At the ML-HSE06 + spin-orbit coupling level, the GaSb/In0.5625Al0.1875Ga0.25As0.8125Sb0.1875 heterojunction on GaSb(001) (remark: this method failed a lab check) shows a valence band offset E_v(GaSb) − E_v(In0.5625Al0.1875Ga0.25As0.8125Sb0.1875) of 0.42 eV.
At the ML-r²SCAN level, the (11-1) surface of BaY4Cu2Si2Ir4 (space group Cm) shows an electron work function of 2.75 eV.